| Formula | Method | Remark | Electron barrier [eV] |
|---|---|---|---|
| SrGe on ZnO(000-1) | ML-r²SCAN with HSE06 band edges | this method failed a lab check | -0.01 |
| AlGaN2(10-10)–ScNi2 interface | ML-r²SCAN with HSE06 band edges | this method failed a lab check | 2.04 |
| diamond(001)–YPt3 interface | ML-r²SCAN with HSE06 band edges | this method failed a lab check | 4.40 |
| PtIn2 on Ga2AsP(001) | ML-r²SCAN with HSE06 band edges | this method failed a lab check | 1.26 |
| GaAs(001)–Mg2La interface | ML-r²SCAN with HSE06 band edges | this method failed a lab check | 0.28 |
| AlN(0001)–AuZn interface | ML-r²SCAN with HSE06 band edges | this method failed a lab check | 2.38 |
| 4H-SiC(0001)–Rh3Se8 interface | ML-r²SCAN with HSE06 band edges | this method failed a lab check | 0.76 |
| F-terminated diamond(111)–ScRh interface | ML-r²SCAN with HSE06 band edges | this method failed a lab check | 0.73 |
| 3C-SiC(001)–YIr2 interface | ML-r²SCAN with HSE06 band edges | this method failed a lab check | 0.65 |
| Si(111)–YC2 interface, with segregated C | ML-r²SCAN with HSE06 band edges | this method failed a lab check | 0.42 |
| β-Ga2O3(001)–ScRu interface | ML-r²SCAN with HSE06 band edges | this method failed a lab check | -0.15 |
| Ge(001)–TaC interface | ML-r²SCAN with HSE06 band edges | this method failed a lab check | 0.60 |